| formula | symmetry | method | remark | result |
|---|---|---|---|---|
| junction between InxGa1−xP (x = 0.5) and InxAl1−xAs (x = 0.875), strained to Ge (110) | - | ML-HSE06 + SOC | this method failed a lab check | conduction-band edge of In0.875Al0.125As above that of In0.5Ga0.5P -0.57 eV |
| Ga4Y2Sm | #71 | ML-r²SCAN | - | r2SCAN plasma frequency 3.02 eV |